Machine-learning estimates, not calculations

Task: estimate the ML-HSE06 result for interstitial Co next to interstitial F in silicon.
Answer: stabilization energy of the pair in Co_i(+1) + F_i(+1) → Co_i–F_i(+2) -0.14 eV

Q: What does estimated HSE06 give for interstitial Mn next to interstitial Mn in Ge-I?
A: The binding energy of the pair in charge state 0 is 0.99 eV.

Q: What does surrogate HSE06 give for one H atom in an interstitial position paired with Ca at a site normally held by Si at nearest-neighbour distance in β-Si3N4?
A: The complex binding energy, Ca_Si(-1) + H_i(+1) → Ca_Si–H_i(0) is 1.81 eV.

Q: What does surrogate HSE06 give for interstitial sodium beside a lithium interstitial in cubic GaAs?
A: The pair binding energy at total charge +2 is -0.27 eV.

Task: estimate the ML-HSE06 result for the nearest-neighbour pair of an extra Cu atom between lattice sites and the Be_Al substitutional defect in α-Al2O3.
Answer: binding energy for Be_Al(-1) + Cu_i(+2) → Be_Al–Cu_i(+1) 1.73 eV

Task: estimate the ML-estimated HSE06 result for the first-neighbour pair formed by interstitial Li and C at an interstitial site in monoclinic HfO2.
Answer: binding energy (positive if they attract) (C_i(-2) + Li_i(+1) → C_i–Li_i(-1)) 1.14 eV

Task: estimate the ML-HSE06 result for an interstitial N atom in the first coordination shell of the P_Se substitutional defect in bulk 2H-WSe2.
Answer: binding energy in the neutral charge state 1.74 eV

Task: estimate the ML-predicted HSE06 result for the Ba-on-Ge substitution as a nearest neighbour of Sc on the Ge sublattice in rutile GeO2.
Answer: binding energy associated with Ba_Ge(+1) + Sc_Ge(0) → Ba_Ge–Sc_Ge(+1) 1.19 eV

Q: What does estimated HSE06 give for a complex of the Cl_O substitutional defect and one Te atom in place of a host N atom at nearest-neighbour separation in Si2N2O in Cmc21?
A: The binding energy (positive if they attract) (Cl_O(+1) + Te_N(+1) → Cl_O–Te_N(+2)) is -0.35 eV.

Q: What does ML-HSE06 give for the Zr_Al-Ni_i pair in wurtzite AlN in P63mc?
A: The binding energy evaluated at the conduction band's bottom is 0.91 eV.

Q: What does surrogate HSE06 give for the C_Sn substitutional defect in the first coordination shell of one H atom in an interstitial position in alpha-SnO?
A: The binding energy (positive if they attract) (C_Sn(0) + H_i(+1) → C_Sn–H_i(+1)) is 1.37 eV.

Q: What does ML-estimated HSE06 give for one Li atom in an interstitial position with a single H interstitial as its nearest neighbour in α-quartz SiO2 in P3221?
A: The reaction energy gain for H_i(+1) + Li_i(+1) → H_i–Li_i(+2) is -1.15 eV.

Q: What does ML-predicted HSE06 give for substitutional Mg on the Zn site in the first coordination shell of interstitial F in zinc-blende ZnS?
A: The binding energy evaluated at the valence band's top is 0.28 eV.

Q: What does surrogate HSE06 give for Y on Sn's site next to interstitial vanadium (V, which isn't a vacancy) in rutile SnO2 in P42/mnm?
A: The binding energy (positive if they attract) (Y_Sn(-1) + vanadium_i(+3) → Y_Sn–vanadium_i(+2)) is 1.75 eV.

Task: estimate the surrogate HSE06 result for substitutional Zr on the Ga site with Ta substituting for Ga as its nearest neighbour in β-Ga2O3 in C2/m.
Answer: binding energy (positive if they attract) (Fermi level at the host's own trapped hole's level) -0.61 eV

Q: What does surrogate HSE06 give for the Na_Si substitutional defect and substitutional N on the C site on neighbouring sites in 3C-SiC?
A: The complex binding energy, N_C(+1) + Na_Si(-2) → N_C–Na_Si(-1) is 2.32 eV.